# Properties predicted by machine learning for materials that may not exist (not calculations)

compound & symmetry & method & elastic constant (C13) [GPa] \\
\hline
ZnAu7 & Cmmm & ML-r2SCAN meta-GGA & 136 \\
Nb4Rh15W2C3 & Amm2 & ML-r2SCAN meta-GGA & 198 \\
CaPtO3 & P63mc & ML-r2SCAN meta-GGA & 58 \\
BaGd2Si2O7F2 & P-1 & ML-r2SCAN meta-GGA & 67 \\
BaLuF5 & P21 & ML-r2SCAN meta-GGA & 49 \\
Pb7ZnZr8O24 & P-1 & ML-r2SCAN meta-GGA & 89 \\
ZrMn3Pd10Pt4 & R3 & ML-r2SCAN meta-GGA & 142 \\
YZr4N6 & Cmcm & ML-r2SCAN meta-GGA & 120 \\
LiNiPO4 (lithium nickel phosphate) & Pnma & ML-r2SCAN+U & 69 \\
CoAs2F8 & P21/c & ML-r2SCAN+U & 11 \\
La8Au2Zn & C2/m & ML-r2SCAN meta-GGA & 26 \\
Pt2ZrAg3 & P4/mmm & ML-r2SCAN meta-GGA & 123 \\
Mn3Ir4Ru & I4/mmm & ML-r2SCAN meta-GGA & 183 \\
TcS3F & P21/c & ML-r2SCAN+rVV10 & 18 \\
Zr5Ir & C2/m & ML-r2SCAN meta-GGA & 79 \\
PdIr2 & I4/mmm & ML-r2SCAN+rVV10 & 212 \\
Y4Hf3Zn9 & P-1 & ML-r2SCAN meta-GGA & 50 \\
BaRhZnGa & Cmmm & ML-r2SCAN meta-GGA & 32 \\
ZrNi2Ge3 & I4/mmm & ML-r2SCAN meta-GGA & 100 \\
Zr3Al2Si & Fddd & ML-r2SCAN meta-GGA & 65 \\
Ca8BaZn2 & C2/m & ML-r2SCAN meta-GGA & 11 \\
ordered IrGe0.5Si0.5 & P4/mmm & ML-r2SCAN meta-GGA & 155 \\
Zn3Cd9Sb2As6S32 & P-1 & ML-r2SCAN meta-GGA & 21 \\
Zr2Rh3PtSi4 & P-4m2 & ML-r2SCAN meta-GGA & 166 \\